Estimates for ideal, clean interfaces

P63/m Nb3Se4(10-10) on Pm-3n Mo3Ga(100)
functional: ML-predicted r2SCAN+rVV10
W_sep: 2.3 J/m^2

α-W (110) on cubic TiW (111) [bcc (111)]
functional: ML-predicted r2SCAN+rVV10
W_sep: 4.9 J/m^2

cubic ScB12 (110) on rhombohedral CaCN2 (01-12)
functional: ML-predicted r2SCAN+rVV10
remark: this method failed a lab check: work of separation
W_sep: 1.4 J/m^2

cubic TaIr3 (110) on trigonal La2O2S (0001)
functional: ML-predicted r2SCAN+rVV10
remark: this method failed a lab check: work of separation
W_sep: 1.8 J/m^2

orthorhombic FeB (001) on hexagonal Re (0001)
functional: ML-predicted r2SCAN+rVV10
W_sep: 4.4 J/m^2

hexagonal LaCu2 (0001) on hexagonal AuSn (10-10)
functional: ML-predicted r2SCAN+rVV10
W_sep: 2 J/m^2

NiAl (110)/Si-terminated La2SiO5 (010) (X1 oxyorthosilicate structure) interface
functional: ML-predicted r2SCAN+rVV10
remark: this method failed a lab check: a work of adhesion's change between two substrates
W_sep: 1 J/m^2

B2 TbZn (100) on orthorhombic Ni2Si (101)
functional: ML-predicted r2SCAN+rVV10
W_sep: 3.7 J/m^2

orthorhombic CaAg (010) on orthorhombic TaNi3 (010)
functional: ML-predicted r2SCAN+rVV10
W_sep: 2.7 J/m^2

R-3m RbErS2(0001) on I4/m Ga2Te5(100)
functional: ML-predicted r2SCAN+rVV10
W_sep: 0.3 J/m^2

tetragonal MoO2 (100) on orthorhombic MoP2 (010)
functional: ML-predicted r2SCAN+rVV10
W_sep: 1.4 J/m^2

orthorhombic Ir3Si4 (100) on tetragonal AlInP2 (100) [zincblende (110)]
functional: ML-predicted r2SCAN+rVV10
remark: this method failed a lab check: work of separation
W_sep: 1.8 J/m^2